According to ML-r²SCAN, MgTl2O4 (P-3c1) (at 300 K) has a median speed (heat carriers) of 2.17 km/s. According to ML-r²SCAN, Na3Li3La2F12 (Ia-3d) (at 300 K) has a median speed (heat carriers) of 2.06 km/s.